Values estimated by a neural network for known or invented materials (not first-principles results)

Formula  Method  Interfacial energy σ [J/m^2]
TiSb₂ deposited on Ge(110)  ML-r2SCAN  0.9
Ta₂Se deposited on InAlAs₂(001)  ML-r2SCAN  0.3
CuAl₂ deposited on InAlAs₂(001)  ML-r2SCAN  0.8
PdCu₃ deposited on CdZnTe₂(110)  ML-r2SCAN  0.8
Sc₃Si₅ deposited on InAlAs₂(001)  ML-r2SCAN  0.2
Pd₃B deposited on O-terminated diamond(111)  ML-r2SCAN  -2.4
ScAg₄ deposited on SiGe(110)  ML-r2SCAN  0.4
CuZn deposited on 3C-SiC(001)  ML-r2SCAN  1.8
Y₃Si₅ deposited on 3C-SiC(110)  ML-r2SCAN  2.0
Ni3Ge on SiGe(110)  ML-r2SCAN  0.6
Mo2C on Si(001), with segregated Bi  ML-r2SCAN  1.5
PdCu₃ deposited on GaP(110)  ML-r2SCAN  0.7
CuSe₂ deposited on Si(111)  ML-r2SCAN  -0.1
Mg₂La deposited on SiGe(110)  ML-r2SCAN  -0.7
Tl deposited on GaP(001)  ML-r2SCAN  0.9
CoZn₁₃ deposited on GaN(101̄0)  ML-r2SCAN  1.3
FeGe deposited on c-BN(110)  ML-r2SCAN  4.0
CuAl₂ deposited on GaSb(110)  ML-r2SCAN  0.9
Zn deposited on O-terminated diamond(111)  ML-r2SCAN  -2.9
Ca deposited on In₂AsP(110)  ML-r2SCAN  -3.5
Fe deposited on InAlAs₂(110)  ML-r2SCAN  3.5
TiIr₃ deposited on AlSb(001)  ML-r2SCAN  0.6
Sc5Si3 on ZnTe(110)  ML-r2SCAN  -0.1
ZrCo₂ deposited on SiGe(110)  ML-r2SCAN  0.3
V₃Pt deposited on 6H-SiC(0001)  ML-r2SCAN  1.8
Cu deposited on InGaAs₂(110)  ML-r2SCAN  1.0
Pt2Si on AlGaN2(10-10)  ML-r2SCAN  1.4
NbAu₂ deposited on CdSe(0001̄)  ML-r2SCAN  0.9
LaSi₂ deposited on InAs(110)  ML-r2SCAN  -0.3
AuGa deposited on AlP(001)  ML-r2SCAN  0.8
Nb₃Ga₂ deposited on GaN(101̄0)  ML-r2SCAN  1.8
Mo₅Si₃ deposited on Ge(110)  ML-r2SCAN  1.5